Machine-learning estimates, not calculations

1. hexagonal NbN(10-12)/CuS2(100) interface: ML-predicted r2SCAN+rVV10 interfacial work of separation 4.22 J m⁻²
2. Ga(010) on BeAl2O4(100) (olivine structure): ML-predicted r2SCAN+rVV10 (remark: this method failed a lab check: a work of adhesion's change between two substrates) interfacial work of separation 1.37 J m⁻²
3. TiAl3(001)/LiRhO2(10-14) interface: ML-predicted r2SCAN+rVV10 (remark: this method failed a lab check: work of separation) interfacial work of separation 3.2 J m⁻²
4. HoHg(111)/VNi3(112) interface: ML-predicted r2SCAN+rVV10 interfacial work of separation 3.23 J m⁻²
5. Pm-3m ZrRh3(100) on Fdd2 Y3Ge5(011): ML-predicted r2SCAN+rVV10 interfacial work of separation 4.17 J m⁻²
6. ScF3(110)/LaInO3(001) interface: ML-predicted r2SCAN+rVV10 interfacial work of separation 1.75 J m⁻²
7. Hf5Si3(10-10)/CaZrO3(100) interface: ML-predicted r2SCAN+rVV10 (remark: this method failed a lab check: work of separation) interfacial work of separation 2.46 J m⁻²
8. PbO(001)–Nb(110) interface: ML-predicted r2SCAN+rVV10 (remark: this method failed a lab check: a work of adhesion's change between two substrates) interfacial work of separation 0.72 J m⁻²
9. t-ZrO2(101)/CaPtO3(010) interface: ML-predicted r2SCAN+rVV10 interfacial work of separation 1.33 J m⁻²
10. Nb-ended Nb2AlC(0001)–Co(0001) interface: ML-predicted r2SCAN+rVV10 (remark: this method has passed no lab check, and failed one on pairs that react) interfacial work of separation 5.21 J m⁻²
11. R-3m PdCoO2(01-12) on R32 Ni3S2(01-12): ML-predicted r2SCAN+rVV10 interfacial work of separation 1.95 J m⁻²
12. R-3m PtCoO2(11-20) on F-43m CdTe(100): ML-predicted r2SCAN+rVV10 (remark: this method failed a lab check: work of separation) interfacial work of separation 1.16 J m⁻²